Estimates, from a fitted model

Columns: ML-estimated band gap [eV]; ML-estimated formation energy [eV/atom]; ML-estimated static dielectric constant
CsCu2As6O: 1.0 -0.36 14.7
BaNd2Te5O14: 3.6 -2.04 17.8
Rb2CuZrTe4: 1.1 -0.95 10.9
BaIn2Te4: 1.5 -0.89 11.8
CuB0.5Sb0.5S2: 2.0 -0.38 13.6
ErBi0.9Ru0.1W2O9: 2.8 -2.38 26.6
Ca0.04Ni0.96I2: 2.1 -0.37 6.7
KYO2: 6.1 -3.09 11.9
FeGeSe3: 1.2 -0.39 11.6
K2PdS2: 1.7 -1.07 8.9
BiH12C5Ir2Br3: 2.0 -0.16 5.8
CrCuSeO: 1.3 -1.12 18.9
Rb2NaTmBr6: 5.4 -2.11 7.2
Tl6Ca0.3Cu0.7Te2O10: 2.3 -1.07 19.3
Mn0.04Ni0.96S: 0.49 -0.52 15.8
La0.95Ce0.05LuO3: 4.9 -3.87 26.6